Surrogate-model predictions

| formula | symmetry | system | theory | remark | result |
|---|---|---|---|---|---|
| monoclinic IGZO | #10 | Si_Ga-Sn_Zn associate, long-range-ordered alloy | estimated HSE06 | - | binding energy Eb (energy released on pairing) for Fermi level at the conduction band minimum -0.17 eV |
| 4H-silicon carbide | - | N_Si-O_C associate | surrogate HSE06 | - | binding energy Eb (energy released on pairing) for neutral pair from neutral constituents 3.01 eV |
| rhombohedral perovskite lanthanum aluminate | - | In_Al-Coᵢ associate | ML-HSE06 | shallow levels aren't counted | (+/0) CTL below the CBM 1.03 eV |
| c-silicon | - | V_Si-Nᵢ associate | ML-predicted HSE06 | - | binding energy Eb (energy released on pairing) for V_Si⁰ + Nᵢ⁺ -> (V_Si-Nᵢ)⁺ 2.62 eV |
| bixbyite In2O3 | Ia-3 | Ag on In's site next to a vacancy of O | ML-predicted HSE06 | shallow levels aren't counted | (2+/+) CTL above the VBM 0.39 eV |
| monoclinic HZO | #7 | Re_Zr-Ti_Hf associate, long-range-ordered alloy | ML-estimated HSE06 | - | binding energy Eb (energy released on pairing) for Re_Zr³⁺ + Ti_Hf⁰ -> (Re_Zr-Ti_Hf)³⁺ 0.29 eV |
| cubic indium phosphide | #216 | N_P-V_In associate | surrogate HSE06 | - | binding energy Eb (energy released on pairing) for neutral pair from neutral constituents 0.16 eV |
| Al2O3 | R-3c | Sb migration by the interstitial mechanism, corundum, charge +3 | estimated r2SCAN | - | migration barrier 3.08 eV |
| α-quartz SiO2 | P3221 | B on Si's site next to Zn on Si's site | ML-estimated HSE06 | shallow levels aren't counted | (0/-) CTL above the VBM 1.87 eV |
| WC-type tantalum nitride | - | diffusion of Ta-site Cl via Ta vacancies | estimated r2SCAN | - | migration barrier 3.95 eV |
| hexagonal lanthanum oxide | - | complex of C substituting for La and a vanadium interstitial | ML-predicted HSE06 | - | binding energy Eb (energy released on pairing) for C_La⁺ + vanadiumᵢ⁺ -> (C_La-vanadiumᵢ)²⁺ 1.79 eV |
| anatase TiO2 | I41/amd | Ga on Ti's site next to interstitial Fe | ML-HSE06 | - | binding energy Eb (energy released on pairing) for Ga_Ti⁰ + Feᵢ³⁺ -> (Ga_Ti-Feᵢ)³⁺ 0.51 eV |
| zinc-blende SiGe | - | Sn_Si-Beᵢ associate, long-range-ordered alloy | estimated HSE06 | - | binding energy Eb (energy released on pairing) for Sn_Si⁰ + Beᵢ⁰ -> (Sn_Si-Beᵢ)⁰ 0.19 eV |
| wurtzite zinc oxide | - | diffusion of interstitial Si, q=0 | ML-r2SCAN | - | migration barrier 0.92 eV |
| β-gallium oxide | #12 | Ca_Ga-Nb_Ga associate | ML-estimated HSE06 | - | binding energy Eb (energy released on pairing) for Fermi level in the middle of the gap 1.07 eV |
| ZnS | F-43m | Sn migration by the vacancy mechanism, zinc-blende, on Zn's site, paired with a vacancy of Zn, charge 0 | ML-HSE06 | - | migration barrier 1.68 eV |
| monoclinic hafnium oxide | - | Cd_Hf-W_Hf associate | surrogate HSE06 | - | binding energy Eb (energy released on pairing) for Fermi level at the host's own trapped hole's level 0 eV |
| antiferrodistortive strontium titanate | - | P_Sr-Cᵢ associate | surrogate HSE06 | - | binding energy Eb (energy released on pairing) for Fermi level at the conduction band minimum 2.04 eV |
| w-aluminum nitride | - | Cl_N-W_Al associate | ML-predicted HSE06 | - | binding energy Eb (energy released on pairing) for Cl_N⁺ + W_Al⁰ -> (Cl_N-W_Al)⁺ 2.02 eV |
| α-SnO | P4/nmm | C on O's site next to Lu on Sn's site | estimated HSE06 | - | binding energy Eb (energy released on pairing) for C_O⁴⁺ + Lu_Sn⁻ + 2 h⁺ -> (C_O-Lu_Sn)⁵⁺ 1.73 eV |
| zinc-blende boron arsenide | - | diffusion of B-site Mn via B vacancies, q=-1 | ML-estimated HSE06 | - | migration barrier 3.72 eV |
| ZB gallium arsenide | - | F_As-O_As associate | surrogate HSE06 | shallow levels aren't counted | (3+/+) CTL above the VBM 0.28 eV |
| cubic yttrium oxide | - | Mg_Y-Te_O associate | ML-HSE06 | - | binding energy Eb (energy released on pairing) for Mg_Y⁺ + Te_O³⁺ -> (Mg_Y-Te_O)⁴⁺ 2.66 eV |
| CaF2 | Fm-3m | In migration by the interstitial mechanism, fluorite-type, charge +3 | ML-estimated r2SCAN | - | migration barrier 2.34 eV |
| sphalerite zinc selenide | - | In_Zn-Sc_Zn associate | ML-estimated HSE06 | - | binding energy Eb (energy released on pairing) for In_Zn⁺ + Sc_Zn⁺ + e⁻ -> (In_Zn-Sc_Zn)⁺ -0.25 eV |
| cubic diamond (carbon) | - | Crᵢ-Naᵢ associate | ML-estimated HSE06 | shallow levels aren't counted | (2+/+) CTL above the VBM 2.57 eV |
| h-boron nitride | - | Sn_B-Liᵢ associate | ML-estimated HSE06 | shallow levels aren't counted | (2+/0) CTL above the VBM 2.04 eV |
| wurtzite GaN | P63mc | P on Ga's site next to P on N's site | ML-HSE06 | - | binding energy Eb (energy released on pairing) for P_Ga²⁺ + P_N⁰ -> (P_Ga-P_N)²⁺ 0.46 eV |
| cubic scandium oxide | - | Al_Sc-S_O associate | ML-predicted HSE06 | shallow levels aren't counted | (4+/2+) CTL above the VBM 1.55 eV |
| 2H-WS2 | P63/mmc | Be on W's site next to Ti on W's site | ML-predicted HSE06 | - | binding energy Eb (energy released on pairing) for Be_W⁻ + Ti_W⁻ -> (Be_W-Ti_W)²⁻ 0.19 eV |
| wurtzite beryllium oxide | #186 | Si_Be-Liᵢ associate | ML-estimated HSE06 | - | binding energy Eb (energy released on pairing) for Fermi level in the middle of the gap -1.61 eV |
| tetragonal hafnium silicate | #141 | Sn_Hf-V_Hf associate | ML-estimated HSE06 | - | binding energy Eb (energy released on pairing) for Sn_Hf⁰ + V_Hf²⁻ -> (Sn_Hf-V_Hf)²⁻ 0.1 eV |